| Formula | Symmetry | Method | ρ [g/cm3] |
|---|---|---|---|
| monoclinic ordered NaSn₀.₅Ge₀.₅As | No. 6 | ML-r²SCAN+rVV10 | 4.3 |